1. junction between β-Al0.25In0.25Ga1.5O3 and β-Al1.5In0.25Ga0.25O3, pseudomorphic on β-Al0.75In0.25GaO3(010): an ML model of a dielectric-dependent hybrid+SOC (remark: this method failed a lab check) hole barrier from the first layer into the second 0.2 eV
2. junction between SrGe0.75Zr0.25O3 and CaGe0.5Zr0.5O3, pseudomorphic on LaAlO3(001): an ML model of a dielectric-dependent hybrid+SOC (remark: this method failed a lab check) hole barrier from the first layer into the second 0.3 eV
3. junction between β-Ga2O3 and β-Al0.75In0.5Ga0.75O3, pseudomorphic on β-AlIn0.25Ga0.75O3(010): an ML model of a dielectric-dependent hybrid+SOC (remark: this method failed a lab check) hole barrier from the first layer into the second -0.1 eV
4. junction between Bi0.5La0.5LuO3 and BaGe0.5Sn0.5O3, pseudomorphic on LaScO3(001): an ML model of a dielectric-dependent hybrid+SOC (remark: this method failed a lab check) hole barrier from the first layer into the second 1.3 eV
5. junction between KNbO3 and BiAlO3, pseudomorphic on Sr0.5Ca0.5HfO3(001): an ML model of a dielectric-dependent hybrid+SOC (remark: this method failed a lab check) hole barrier from the first layer into the second -0.3 eV
6. junction between LaIn0.25Sc0.75O3 and BiLuO3, pseudomorphic on PbZrO3(001): an ML model of a dielectric-dependent hybrid+SOC (remark: this method failed a lab check) hole barrier from the first layer into the second -1.0 eV
7. junction between Ca0.5Sr0.5SnO3 and SrTi0.5Sn0.5O3, pseudomorphic on Sr0.5Pb0.5TiO3(001): an ML model of a dielectric-dependent hybrid+SOC (remark: this method failed a lab check) hole barrier from the first layer into the second -0.4 eV
8. junction between PbSn0.75Zr0.25O3 and Bi0.5La0.5ScO3, pseudomorphic on PbZr0.75Ti0.25O3(001): an ML model of a dielectric-dependent hybrid+SOC (remark: this method failed a lab check) hole barrier from the first layer into the second -0.1 eV
9. junction between β-AlGa0.5In0.5O3 and β-AlGaO3, pseudomorphic on β-Ga2O3(−201): an ML model of a dielectric-dependent hybrid+SOC (remark: this method failed a lab check) hole barrier from the first layer into the second 0.4 eV
10. KNbO3/LaAl0.5Ga0.5O3 on PrScO3(001): an ML model of a dielectric-dependent hybrid+SOC (remark: this method failed a lab check) hole barrier from the first layer into the second 0.1 eV
11. junction between PbGeO3 and KNb0.75Ta0.25O3, pseudomorphic on LaAl0.75Sc0.25O3(001): an ML model of a dielectric-dependent hybrid+SOC (remark: this method failed a lab check) hole barrier from the first layer into the second 1.0 eV
12. Ca0.5Pb0.5SnO3/KSbO3 on K0.5Na0.5TaO3(001): an ML model of a dielectric-dependent hybrid+SOC (remark: this method failed a lab check) hole barrier from the first layer into the second 1.1 eV
13. junction between β-In0.25Al0.75GaO3 and β-Al1.5In0.25Ga0.25O3, pseudomorphic on β-Ga2O3(001): an ML model of a dielectric-dependent hybrid+SOC (remark: this method failed a lab check) hole barrier from the first layer into the second 0.3 eV
14. junction between β-Al0.5In0.25Ga1.25O3 and β-Ga1.25Al0.75O3, pseudomorphic on β-Al0.5Ga1.5O3(−201): an ML model of a dielectric-dependent hybrid+SOC (remark: this method failed a lab check) hole barrier from the first layer into the second 0.3 eV
15. junction between CaGe0.5Sn0.5O3 and NaSbO3, pseudomorphic on KTa0.5Sb0.5O3(001): an ML model of a dielectric-dependent hybrid+SOC (remark: this method failed a lab check) hole barrier from the first layer into the second 0.2 eV
16. junction between Ca0.5Sr0.5HfO3 and BaTiO3, pseudomorphic on K0.5Ag0.5TaO3(001): an ML model of a dielectric-dependent hybrid+SOC (remark: this method failed a lab check) hole barrier from the first layer into the second -0.8 eV
17. junction between β-Sc1.75In0.25O3 and β-AlGaO3, pseudomorphic on β-Al1.5Ga0.5O3(−201): an ML model of a dielectric-dependent hybrid+SOC (remark: this method failed a lab check) hole barrier from the first layer into the second 0.4 eV
18. AgNbO3/K0.5Ag0.5NbO3 on Ca0.5Pb0.5HfO3(001): an ML model of a dielectric-dependent hybrid+SOC (remark: this method failed a lab check) hole barrier from the first layer into the second 0.3 eV
19. LaGaO3/LaScO3 on SrTiO3(001): an ML model of a dielectric-dependent hybrid+SOC (remark: this method failed a lab check) hole barrier from the first layer into the second -0.1 eV
20. junction between NaSbO3 and Ba0.5Sr0.5Hf0.25Ti0.75O3, pseudomorphic on Ba0.5Pb0.5Sn0.5Ti0.5O3(001): an ML model of a dielectric-dependent hybrid+SOC (remark: this method failed a lab check) hole barrier from the first layer into the second -0.6 eV
21. junction between YIn0.25Sc0.75O3 and LaScO3, pseudomorphic on SrHfO3(001): an ML model of a dielectric-dependent hybrid+SOC (remark: this method failed a lab check) hole barrier from the first layer into the second 0.0 eV
22. junction between Sr0.5Ba0.5TiO3 and KTaO3, pseudomorphic on KTa0.5Nb0.5O3(001): an ML model of a dielectric-dependent hybrid+SOC (remark: this method failed a lab check) hole barrier from the first layer into the second 0.4 eV
23. Na0.5Ag0.5NbO3/NaTa0.5Sb0.5O3 on NdGaO3(001): an ML model of a dielectric-dependent hybrid+SOC (remark: this method failed a lab check) hole barrier from the first layer into the second 1.6 eV
24. junction between β-Al0.25In0.5Ga1.25O3 and β-Ga2O3, pseudomorphic on β-Ga2O3(001): an ML model of a dielectric-dependent hybrid+SOC (remark: this method failed a lab check) hole barrier from the first layer into the second 0.2 eV